LaYIn4 [Imm2] by ML-DFT (r2SCAN) → modulus of rigidity 33 GPa
GaAsO3 [R3m] by ML-DFT (r2SCAN) → modulus of rigidity 42 GPa
Zr6TiNb [I4/mmm] by ML-DFT (r2SCAN) → modulus of rigidity 28 GPa
FeIr3Si2 [C2/m] by ML-DFT (r2SCAN) → modulus of rigidity 100 GPa